Formula; Method; Remark; Index of refraction at 633 nm
amorphous aluminum silicon oxynitride (Si/(Al+Si) = 0.33, N/(N+O) = 0.46); ML-r2SCAN with HSE06's shift; "a learned potential made the glass; this method failed a lab check"; 1.840
a-Si-H-N-B (24 at.% H, 18 at.% N and 8 at.% B, balance Si, 1.971 g/cm3); ML-r2SCAN with HSE06's shift; "a learned potential made the glass; this method failed a lab check"; 2.96